Approximate values from a learned model for possibly hypothetical materials.

Calculations on C4H12Bi2O10Cr2V2 [P21/c] with ML-r2SCAN+U+rVV10 yield a Debye temperature of 306 K. With ML-r2SCAN, we obtain for Nb5CoNi6 [P2/m] a Debye temperature of 388 K. With ML-r2SCAN, we obtain for Y8CSe3S3 [R-3m] a Debye temperature of 371 K. Calculations on Zr5Au4Fe [P4/mmm] with ML-r2SCAN yield a Debye temperature of 217 K. With ML-r2SCAN, we obtain for Zr7Pt [R-3m] a Debye temperature of 264 K. Calculations on ZrZn4Al [P3] with ML-r2SCAN yield a Debye temperature of 354 K. With ML-r2SCAN, we obtain for Ac5GaSe4 [I4/m] a Debye temperature of 216 K. With ML-r2SCAN, we obtain for Y2Sn5Rh2 [I4/m] a Debye temperature of 234 K.